Learned estimates of DFT results for possibly hypothetical materials:

With ML-r2SCAN, we obtain for Cu3(SeO4)2 (space group Pmm2) (remark: without LO-TO splitting) a highest zone-center phonon frequency of 858 cm-1.
With ML-HSEsol, we obtain for Li5GaO4 (space group P-1) (remark: without LO-TO splitting) a highest zone-center phonon frequency of 746 cm-1.
With ML-r²SCAN+U, we obtain for Co2Be2O5 (space group P1) (remark: without LO-TO splitting) a highest zone-center phonon frequency of 866 cm-1.
With ML-r2SCAN, we obtain for rhombohedral ordered In₀.₅Ga₁.₅O₃ (space group R3, #146) (remark: without LO-TO splitting) a highest zone-center phonon frequency of 673 cm-1.
With ML-r²SCAN+rVV10, we obtain for K2NaGaAs2 (space group Ibam) (remark: without LO-TO splitting) a highest zone-center phonon frequency of 233 cm-1.
With ML-r²SCAN+U, we obtain for BaMo3O6(PO4)2 (space group P21/m) (remark: without LO-TO splitting) a highest zone-center phonon frequency of 1146 cm-1.
With ML-r²SCAN+rVV10, we obtain for monoclinic CsErS₂ (space group C2, #5) (remark: without LO-TO splitting) a highest zone-center phonon frequency of 286 cm-1.
With ML-PBEsol+U, we obtain for rhombohedral Na₁₀GaCo₆F₃₁ (space group R3̄, #148) (remark: without LO-TO splitting) a highest zone-center phonon frequency of 597 cm-1.
With ML-r2SCAN, we obtain for triclinic CaLu₆GaBiO₁₂ (space group P1̄, #2) (remark: without LO-TO splitting) a highest zone-center phonon frequency of 638 cm-1.
With ML-r2SCAN, we obtain for Mn2MoSe4 (space group P1) (remark: without LO-TO splitting) a highest zone-center phonon frequency of 291 cm-1.
With ML-r2SCAN, we obtain for orthorhombic La₄N (space group Cmce, #64) (remark: without LO-TO splitting) a highest zone-center phonon frequency of 339 cm-1.
With ML-PBEsol+U, we obtain for hexagonal Ce₃CoGaS₇ (space group P6₃, #173) (remark: without LO-TO splitting) a highest zone-center phonon frequency of 377 cm-1.
With ML-HSE06, we obtain for trigonal Mg₃Fe₃TaGe₂O₁₄ (space group P321, #150) (remark: without LO-TO splitting) a highest zone-center phonon frequency of 875 cm-1.
With ML-r2SCAN, we obtain for trigonal BaMg₇Zn₄O₁₂ (space group P3m1, #156) (remark: without LO-TO splitting) a highest zone-center phonon frequency of 666 cm-1.
Calculations on orthorhombic molybdenum pentafluoride (space group Pbcm, #57) with ML-r²SCAN+U+rVV10 (remark: without LO-TO splitting) yield a highest zone-center phonon frequency of 786 cm-1.
Calculations on orthorhombic CaNbGe₂Pd₅ (space group Imm2, #44) with ML-r2SCAN (remark: without LO-TO splitting) yield a highest zone-center phonon frequency of 268 cm-1.